Machine-learning estimates, not calculations

| crystal | functional | remark | W_sep [J/m2] |
|---|---|---|---|
| Th(100)/Nb5B6(010) | ML-predicted r²SCAN+rVV10 | - | 3.4 |
| WSi2(101)/HfH2(101) | ML-predicted r²SCAN+rVV10 | - | 2.93 |
| cubic HfO2(111)/KCl(110) | ML-predicted r²SCAN+rVV10 | - | 0.48 |
| LaZn(110)/MgF2(110) | ML-predicted r²SCAN+rVV10 | this method failed a lab check: work of separation | 0.77 |
| La4Ti3O12(10-14)/Cu3NbS4(100) | ML-predicted r²SCAN+rVV10 | - | 0.94 |
| cubic BN(110)/CdP2(110) | ML-predicted r²SCAN+rVV10 | - | 0.53 |
| I4/m Nb4N5(001) on Cmc21 MoP2(010) | ML-predicted r²SCAN+rVV10 | - | 1.45 |
| NiSb(10-10)/Bi2Te2Se(0001) | ML-predicted r²SCAN+rVV10 | this method failed a lab check: work of separation | 0.34 |
| CoSi(110)/CuAlS2(110) | ML-predicted r²SCAN+rVV10 | this method failed a lab check: work of separation | 1.07 |
| P6/mmm NbAu2(10-10) on P4/mbm Hf3Si2(100) | ML-predicted r²SCAN+rVV10 | - | 4.81 |
| hexagonal NbN(10-10)/PtTe(0001) | ML-predicted r²SCAN+rVV10 | - | 0.46 |
| Cr(110)/Mn5Si3-type Ti5Si3(10−10) interface | ML-predicted r²SCAN+rVV10 | this method has passed no lab check, and failed one on pairs that react | 4.51 |
| BAs(110)/VFeSb(110) | ML-predicted r²SCAN+rVV10 | - | 2.24 |
| Fm-3m TbAs(100) on Fm-3m CrN(100) | ML-predicted r²SCAN+rVV10 | this method failed a lab check: work of separation | 1.16 |
| HfIr3(111)/MoSe2(0001) | ML-predicted r²SCAN+rVV10 | this method failed a lab check: work of separation | 1.78 |
| Zn(0001)/Si-terminated W5Si3-type Mo5Si3(110) interface | ML-predicted r²SCAN+rVV10 | this method has passed no lab check, and failed one on pairs that react | 1.82 |